Learned estimates of DFT results for known or invented materials (not first-principles results)

Compound	Symmetry	System	Theory	Remark	(0/1+) defect level above the top of the valence band [eV]
C10H10Br2HgN6O2	P-1, no. 2	N self-interstitial	ML-r²SCAN with HSE06 band edges	further charges may be stable	0.94
Bi2Al4O9	Pbam	F on O's site	ML-DFT-HSE06	further charges may be stable	3.67
Ba2Sn3O8	C2/m, no. 12	Sb substitutional on Sn	ML-DD-RSH-CAM	further charges may be stable	5.42
BaNbSbO6	P-31c, no. 163	W substitutional on Sb	ML-r²SCAN with HSE06 band edges	further charges may be stable	3.41
C24H34O14	P-1, no. 2	Sb substitutional on C	ML-DFT-HSE06	further charges may be stable	2.08
Mg5TeS4	P21212, no. 18	F substitutional on Te	ML-DFT-HSE06	further charges may be stable	2.52
Cu2CdGeS4	Pmn21	Sb on Ge's site	ML-r²SCAN with HSE06 band edges	further charges may be stable	0.90
GeAsSe	Pnna	H on Se's site	ML-r²SCAN+rVV10 with HSE06 band edges	further charges may be stable	1.15